Surrogate-model predictions

formula, space group, case, theory, result
4H-SiC, P63mc, Mg on C's site next to interstitial H, surrogate HSE06, "binding energy for n-type limit, E_F = E_c (positive if bound) -0.13 eV"
monoclinic HfO2, P21/c, Te on O's site next to interstitial Cu, surrogate HSE06, binding energy for Te_O²⁺ + Cu_i²⁺ ⇌ (Te_O-Cu_i)⁴⁺ (positive if bound) -0.4 eV
alpha-Al2O3, R-3c, As on Al's site next to Mg on Al's site, surrogate HSE06, "binding energy for n-type limit, E_F = E_c (positive if bound) -0.67 eV"